Estimates, from a fitted model

Columns: ML-estimated band gap [eV]; ML-estimated T_m [K]; ML-estimated bulk modulus [GPa]; ML-estimated volume per atom [Å³ per atom]; ML-estimated Young modulus [GPa]
Li4.2Co0.8TeO6: 3.05, 1351, 98, 9.28, 135
Ca0.8Ni0.2SO4: 4.66, 1230, 51, 13.09, 70
BaTmAgTe3: 1.44, 1442, 38.3, 31.3, 52
SnS1.25O0.75: 2.32, 1162, 45.3, 19.34, 73
Sm2MoO6: 3.25, 1891, 118, 13.51, 133
BaNaNdO3: 4.62, 1806, 81, 16.87, 109
BeLuS3Tl: 2.48, 1416, 44.2, 21.9, 66
Y2Sn2S7: 1.64, 1340, 62, 22.1, 79
Bi2O0.4Te2.6: 0.26, 835, 40.1, 31.4, 50.1
Al0.27In0.73CuSe2: 1.30, 1259, 59, 23.5, 62
HoAl3Hg2S8: 2.61, 1303, 54, 22.3, 61
SrBrCl: 6.66, 1027, 34.9, 28.6, 38.9
RuSi0.52Ge0.48: 0.19, 1857, 197, 13.36, 243
Mg0.25Be1.75C: 2.28, 2196, 172, 7.56, 401
K2HfAg2Se4 (P2/c, #13): 2.10, 1163, 26.2, 27.3, 31.8
Ga15Si26 (I-42d, #122): 0.88, 748, 78, 18.56, 120
K0.97Cs0.03BC2O6: 6.73, 852, 32.9, 12.20, 51
AgHoSn0.98Mn0.02O4: 2.93, 1583, 139, 13.73, 123
BiOBr0.7I0.3: 1.98, 912, 41.8, 22.1, 54
RbLaSiS4: 3.91, 1363, 25.8, 26.5, 36.4
Na6P4Ba3S16: 3.76, 1075, 26.6, 24.5, 34.9
Al3Zn3Ge9N17: 3.62, 1832, 173, 11.58, 256
Gd0.98Sc0.02V2BiO8: 2.65, 1494, 106, 13.89, 101
Ba2Si0.5Sn0.5Te2Se2: 1.44, 1323, 28.2, 34.0, 36.0
K2ZrCl4Br2: 3.69, 903, 14.6, 29.8, 21.0
P-43m Li0.85Tl0.15Na3TiSe4: 2.25, 936, 20.8, 27.2, 20.5
Mg0.8Mn0.2SiN2: 4.40, 2004, 180, 11.04, 252
CuSbPbS1.79Se1.21 (Pmn2_1, #31): 1.09, 848, 36.4, 23.9, 45.0
La3GaCuS1.75Se5.25: 1.99, 1461, 59, 24.7, 75
Ce0.95La0.05N: 0.88, 2515, 140, 16.30, 179
EuAl0.5Au1.5Cl8: 1.78, 551, 15.0, 27.7, 16.5
CeC3N5: 3.14, 1175, 63, 13.17, 77